Estimated by a model fitted to DFT

Interstitial Cu next to interstitial vanadium (V, which isn't a vacancy) in rutile TiO2 (P42/mnm) was studied in ML-estimated DFT-HSE06 (remark: shallow levels aren't counted), where its transition level ε(0/+) measured from the VBM equals 3.11 eV.
Ta on Hf's site next to interstitial Na in monoclinic HfO2 (P21/c) was studied in surrogate DFT-HSE06, where its complex binding energy (positive = bound) for Ta_Hf^{+} + Na_i^{+} → (Ta_Hf–Na_i)^{2+} equals -0.11 eV.
Within ML-estimated DFT-HSE06, Ca on Sr's site next to Mn on Ti's site in tetragonal SrTiO3 (I4/mcm) is found to have a complex binding energy (positive = bound) for Ca_Sr^{0} + Mn_Ti^{2-} → (Ca_Sr–Mn_Ti)^{2-} of -0.1 eV.
Within ML-predicted DFT-r2SCAN, P interstitial migration in MgO (q=+5) is found to have a migration barrier of 3.23 eV.
Vanadium (V, which isn't a vacancy) on Si's site next to interstitial Na in diamond cubic Si (Fd-3m) was studied in surrogate DFT-HSE06 (remark: shallow levels aren't counted), where its transition level ε(+/2+) measured from the VBM equals 0.17 eV.
Within ML-DFT-HSE06, the Fe–Fe complex (Fe_i–Fe_Si) in beta-Si3N4 (P6_3/m, #176) (remark: shallow levels aren't counted) is found to have a transition level ε(+/2+) measured from the VBM of 0.66 eV.
Within ML-DFT-HSE06, the Ti–N complex (Ti_Ge–N_O) in α-quartz GeO2 (P3_121, #152) is found to have a complex binding energy (positive = bound) for N_O^{2+} + Ti_Ge^{0} → (N_O–Ti_Ge)^{2+} of 0.36 eV.
Within surrogate DFT-HSE06, C on N's site next to Na on B's site in BN (F-43m) is found to have a complex binding energy (positive = bound) for neutral defects of 1.86 eV.
Vacancy-mediated Bi diffusion on the N sublattice in TiN was studied in ML-DFT-r2SCAN, where its migration barrier equals 3.97 eV.
Within ML-predicted DFT-HSE06, the Na–Ca complex (Na_Al–Ca_Al) in corundum (Al2O3) is found to have a complex binding energy (positive = bound) for Ca_Al^{0} + Na_Al^{+} → (Ca_Al–Na_Al)^{+} of 1.21 eV.
Within ML-estimated DFT-r2SCAN, F interstitial migration in GaSb (q=-1) is found to have a migration barrier of 0.91 eV.
The Li–As complex (Li_i–As_Si) in α-quartz SiO2 was studied in surrogate DFT-HSE06 (remark: shallow levels aren't counted), where its transition level ε(+/2+) measured from the VBM equals 2.83 eV.
The P–Au complex (P_Ge–Au_Ge) in zinc-blende SiGe (an ordered alloy) was studied in ML-estimated DFT-HSE06 (remark: shallow levels aren't counted), where its transition level ε(0/+) measured from the VBM equals 0.1 eV.
Vacancy-mediated In diffusion on the Ni sublattice in orthorhombic NiSi (Pnma, #62) was studied in ML-DFT-r2SCAN, where its migration barrier equals 2.59 eV.
Br interstitial migration in ZnTe (q=-1) was studied in surrogate DFT-r2SCAN, where its migration barrier equals 1 eV.
The Sr–S complex (Sr_Y–S_O) in cubic Y2O3 was studied in surrogate DFT-HSE06 (remark: shallow levels aren't counted), where its transition level ε(-/+) measured from the VBM equals 2.1 eV.